| Compound | Space group | System | Theory | Remark | Result |
|---|---|---|---|---|---|
| LiAgPbF4 | #12 | - | ML-r²SCAN | - | E_form -2.30 eV/atom |
| Cs4NbPtBr12 | #4 | - | ML-r2SCAN+rVV10 | - | hole eff. mass 10.2 m0 |
| Mg6FeVO8 | Cmmm | Nd on Mg's site | ML-HSE | further charges may be stable; 4f levels left out | donor level (0/+1) above Ev 2.59 eV |
| Hf5ZrOS4 | Cm | - | ML-r²SCAN | - | E_form -1.67 eV/atom |
| (110) Sc3LaRu4 surface | #229 | - | ML-r²SCAN | - | electron work function 3.66 eV |
| In0.4375Ga0.5625As0.625P0.375/AlAs0.6875P0.3125 on InP(110) | - | - | ML-HSE06 + spin-orbit coupling | this method failed a lab check | valence band step from the second layer to the first layer 0.38 eV |
| YNiO3 | Pbcm | - | ML-r²SCAN | - | shear modulus G 84 GPa |
| Ca2GaSn | Amm2 | Sn migration by the vacancy mechanism, path: the easiest | ML-r2SCAN on a learned potential's paths | - | diffusion barrier 1.28 eV |
| glassy P7B93 | - | - | ML-r2SCAN with HSE06's shift | a learned potential made the glass; this method failed a lab check | predicted optical band gap (Tauc) 2.99 eV |
| As in the Co matrix (T = 750 K) | - | - | ML-r²SCAN | - | free energy of solute segregation to grain boundaries -0.56 eV |
| two-layer BaBr2 | - | - | ML-r2SCAN+rVV10 | this method failed a lab check | separation work 0.264 J/m2 |
| glassy Si0.95W0.05O0.92N0.753 | - | - | ML-r2SCAN+rVV10 | a learned potential made the glass | mass density 3.00 g/cm^3 |
| Ge(SeO3)2 | #14 | As substituting for O | ML-HSE | further charges may be stable | acceptor level (-1/0) above Ev 3.55 eV |
| amorphous ZrO2 with a Ni3Au metal gate | - | - | ML-r²SCAN | a learned potential made the glass | ideal work of separation with unrelaxed surfaces 1.27 J/m2 |
| Fm-3m PbS(110) on Fmmm Cs2P3(111), fit 2 | - | - | ML-r2SCAN+rVV10 with HSE06 band edges | - | valence band step from the substrate to the film -0.36 eV |
| amorphous Y60Hf24Co16 oxide | - | - | ML-r2SCAN+rVV10 | a learned potential made the glass | elastic modulus 120 GPa |
| MoSi2/GaAs(001) | - | - | ML-r²SCAN | - | interfacial energy σ 2.02 J/m2 |
| (100) HfZrGd surface | #107 | - | ML-r²SCAN | - | surface formation energy 1.40 J/m2 |
| HfMo2O8 | #2 | - | ML-PBEsol+U | - | ion-clamped dielectric constant 4.49 |
| HgAuO2 | #12 | - | ML-r²SCAN | without LO-TO splitting | ω_max(Γ) 649 cm⁻¹ |
| GaP0.375Sb0.625/GaAs0.375Sb0.625 on GaP0.4375Sb0.5625(110) | - | - | ML-HSE06 + spin-orbit coupling | this method failed a lab check | conduction band step from the first layer to the second layer -0.11 eV |
| Ca2Ga2O5(010) on Y3TaO7(100) | - | - | ML-r2SCAN+rVV10 | this method failed a lab check | interface separation energy 1.84 J/m2 |
| YPd3/AlGaN2(10-10) | - | - | ML-r²SCAN | - | interfacial energy σ 1.10 J/m2 |
| MnNi3/α-Ga2O3(0001) | - | - | ML-r²SCAN | - | interfacial energy σ 2.34 J/m2 |
| SrY2Si3O10 | P-1 | Mg on Y's site | ML-r2SCAN with HSE06 band edges | further charges may be stable | acceptor level (-1/0) above Ev 1.75 eV |
| Zn2SbN3 | Imm2 | Sb migration by the vacancy mechanism, charge: 2, path: the easiest | ML-HSE06 on a learned potential's paths | - | diffusion barrier 1.78 eV |
| Sr2RhAg2 | #12 | neutral vacant Rh site, μ_Rh at the Rh-rich limit | ML-r²SCAN | - | formation enthalpy 0.51 eV |
| Cs2NaLa(BO3)2 | Pbcm | at 300 K | ML-r²SCAN | - | κL (isotopically pure) 0.93 W/(m·K) |
| Ba2ZnSb2 | #156 | - | ML-HSE | - | ion-clamped dielectric constant 10.7 |
| SnV3Mg9 | #130 | - | ML-r2SCAN+U | - | shear modulus G 32.4 GPa |
| (010) ScPtZn surface | #63 | - | ML-r²SCAN | - | electron work function 3.97 eV |
| (013) Sc4Sb3S surface | #13 | - | ML-r²SCAN | - | surface formation energy 0.57 J/m2 |